Neural-network predictions for possibly hypothetical materials:

SiS$_{2}$ (space group P2$_{1}$/c), nitrogen-on-sulfur substitution (NS)
functional: ML-HSE
remark: further charges may be stable
trap depth E$_{c}$ − E$_{t}$ (0/+): 3.31 eV

MgCdSi$_{2}$As$_{4}$ (space group I-4), antimony-on-silicon substitution (SbSi)
functional: ML-r2SCAN with HSE06 band edges
remark: further charges may be stable
trap depth E$_{c}$ − E$_{t}$ (0/+): 0.41 eV

AuAsO$_{4}$ (space group C2/c), nitrogen-on-oxygen substitution (NO)
functional: ML-HSE
remark: further charges may be stable
trap depth E$_{c}$ − E$_{t}$ (0/+): 3.00 eV

Tm3B5O12 (space group Pmna), Zr on Tm's site
functional: ML-r2SCAN with HSE06 band edges
remark: further charges may be stable; 4f levels left out
trap depth E$_{c}$ − E$_{t}$ (0/+): 2.35 eV

SnS$_{2}$ (space group R-3m), antimony-on-tin substitution (SbSn)
functional: ML-DD-RSH-CAM
remark: further charges may be stable
trap depth E$_{c}$ − E$_{t}$ (0/+): 0.86 eV

SrZn$_{4}$O$_{5}$ (space group P3m1), chlorine-on-oxygen substitution (ClO)
functional: ML-HSE
remark: further charges may be stable
trap depth E$_{c}$ − E$_{t}$ (0/+): 0.04 eV

Rb$_{3}$OCl (space group Pm-3m), fluorine-on-oxygen substitution (FO)
functional: ML-HSE
remark: further charges may be stable
trap depth E$_{c}$ − E$_{t}$ (0/+): 0.04 eV

GaAl3N4 (space group P-43m), Ni on Ga's site
functional: ML-HSE
remark: further charges may be stable
trap depth E$_{c}$ − E$_{t}$ (0/+): 4.10 eV

CaSr$_{2}$AlO$_{4}$F (space group I4/mcm), hafnium-on-aluminum substitution (HfAl)
functional: ML-HSE
remark: further charges may be stable
trap depth E$_{c}$ − E$_{t}$ (0/+): 0.83 eV

Tb$_{2}$Ti$_{2}$O$_{5}$S$_{2}$ (space group I4/mmm), hydrogen interstitial defect ($\mathrm{H_{i}}$)
functional: ML-HSE
remark: further charges may be stable; 4f levels left out
trap depth E$_{c}$ − E$_{t}$ (0/+): 0.03 eV

ZnGaAsTe (space group R3m), nickel-on-gallium substitution (NiGa)
functional: ML-HSE
remark: further charges may be stable
trap depth E$_{c}$ − E$_{t}$ (0/+): 1.39 eV

NiAlS$_{2}$ (space group I-42d), antisite aluminum on the sulfur sublattice (AlS)
functional: ML-HSE
remark: further charges may be stable
trap depth E$_{c}$ − E$_{t}$ (0/+): 1.01 eV

Sr$_{3}$MgPtO$_{6}$ (space group R-3c), nitrogen-on-oxygen substitution (NO)
functional: ML-DD-RSH-CAM
remark: further charges may be stable
trap depth E$_{c}$ − E$_{t}$ (0/+): 4.07 eV

Y4C7 (space group P21/c), P on C's site
functional: ML-HSE
remark: further charges may be stable
trap depth E$_{c}$ − E$_{t}$ (0/+): 0.00 eV

BaB2Al2O7 (space group P42/mnm), B on Ba's site
functional: ML-r2SCAN with HSE06 band edges
remark: further charges may be stable
trap depth E$_{c}$ − E$_{t}$ (0/+): 3.02 eV

AgGaO2 (space group I-42d), interstitial O
functional: ML-HSE
remark: further charges may be stable
trap depth E$_{c}$ − E$_{t}$ (0/+): 0.92 eV

SiC (space group P63mc), P on Si's site
functional: ML-r2SCAN with HSE06 band edges
remark: further charges may be stable
trap depth E$_{c}$ − E$_{t}$ (0/+): 0.06 eV

Ga2AlN3 (space group Imm2), Si on Ga's site
functional: ML-HSE
remark: further charges may be stable
trap depth E$_{c}$ − E$_{t}$ (0/+): 0.01 eV

Cs2ThSnTe4SeS (space group P1), interstitial Th
functional: ML-r2SCAN+rVV10 with HSE06 band edges
remark: further charges may be stable
trap depth E$_{c}$ − E$_{t}$ (0/+): 0.34 eV

YNbO$_{4}$ (space group I4$_{1}$/a), tungsten-on-niobium substitution (WNb)
functional: ML-HSE
remark: further charges may be stable
trap depth E$_{c}$ − E$_{t}$ (0/+): 1.47 eV

SrLaZnTaO$_{6}$ (space group Pc), oxygen vacancy defect (VO)
functional: ML-HSE
remark: further charges may be stable
trap depth E$_{c}$ − E$_{t}$ (0/+): 1.85 eV

Ga$_{3}$AlP$_{4}$ (space group P-43m), manganese-on-gallium substitution (MnGa)
functional: ML-r2SCAN with HSE06 band edges
remark: further charges may be stable
trap depth E$_{c}$ − E$_{t}$ (0/+): 2.19 eV

CaZn3O4 (space group Cm), F on O's site
functional: ML-HSE
remark: further charges may be stable
trap depth E$_{c}$ − E$_{t}$ (0/+): 0.02 eV

SrBi$_{2}$O$_{4}$ (space group C2/m), lanthanum-on-strontium substitution (LaSr)
functional: ML-HSE
remark: further charges may be stable
trap depth E$_{c}$ − E$_{t}$ (0/+): 0.02 eV